Neural-network predictions for materials that may not exist (not calculations).

With ML-r²SCAN+rVV10, we obtain for rhombohedral Ba₄Te₃S in R3̄m, #166 a bulk modulus of 35.6 GPa.

Calculations on the interface of PbTiO₃ with BaTiO₃ on KTaO₃(001) with an ML model of a dielectric-dependent hybrid + SOC (remark: this method failed a lab check) yield a valence band offset (PbTiO₃ relative to BaTiO₃) of 0.87 eV.